Estimated by a model fitted to DFT

Compound	Symmetry	System	Functional	Remark	Result
quartz (SiO2)	P3221	Br on O's site next to C on O's site	ML-HSE06	shallow levels aren't counted	transition level above valence band (0/-1) 4.51 eV
rutile GeO2	P42/mnm	Al on Ge's site next to Mg on Ge's site	ML-predicted HSE06	-	pair binding energy at total charge +1 0.8 eV
theta-Al2O3	-	nearest-neighbor pair of F in place of one O atom and Be replacing an Al atom	ML-estimated HSE06	shallow levels aren't counted	+1/0 ionization level above the VBM 0.25 eV
rutile SnO2	-	1NN complex of the Mn interstitial with a single Li interstitial	ML-predicted HSE06	shallow levels aren't counted	transition level above valence band (+5/+4) 0.37 eV
germanium	-	P on Ge's site next to Zn on Ge's site	ML-predicted HSE06	-	binding energy, neutral complex from neutral partners 1.65 eV
hexagonal La2O3	-	In on La's site next to Zn on La's site	ML-estimated HSE06	shallow levels aren't counted	thermodynamic -1/-3 level above the valence band 4.72 eV
InGaZnO4	P2/m	La_Zn-H_i complex, an ordered alloy	ML-predicted HSE06	-	equilibrium binding energy at the conduction band's bottom -0.15 eV
baddeleyite-type HfO2	-	nearest-neighbor pair of an extra, interstitial Co atom and substitutional Ba on the Hf sublattice	ML-estimated HSE06	-	binding energy (positive if they attract) (Ba_Hf(-2) + Co_i(+1) → Ba_Hf–Co_i(-1)) 0.84 eV
monoclinic ZrO2	-	complex of Al on the Zr site and substitutional Ta on the Zr sublattice	surrogate HSE06	shallow levels aren't counted	ε(+1/0) referenced to the valence band edge 0.71 eV
zinc-blende GaAs	F-43m	complex of Hf substituting for Ga and substitutional N on the As site at nearest-neighbour separation	ML-estimated HSE06	-	neutral binding energy 0.42 eV
4H-SiC	-	interstitial F atom adjacent to Ge substituting for C	estimated HSE06	-	binding energy associated with Ge_C(0) + F_i(+1) → Ge_C–F_i(+1) 0.47 eV
zinc-blende GaP	F-43m	P vacancy and Ta substituting for Ga side by side	estimated HSE06	-	Fermi-level-dependent binding energy at the conduction band's bottom 1.7 eV
diamond (C)	-	tellurium at a carbon site paired with a C_i interstitial	ML-predicted HSE06	shallow levels aren't counted	E_C − ε(+2/+1) 4.37 eV
tetragonal SrTiO3	I4/mcm	nearest-neighbour configuration of the As_Sr substitutional defect and a single Sr vacancy	estimated HSE06	-	binding energy (positive if they attract) (Fermi level at the host's own trapped hole's level) 0.36 eV
BN	P63/mmc	migration of interstitial chromium, hexagonal, charge +1	ML-estimated r2SCAN	-	activation energy for migration 0.3 eV
Y3Al5O12	-	Zr on interstitial sites with charge +4, garnet	ML-estimated r2SCAN	-	hopping barrier for long-range diffusion 1.7 eV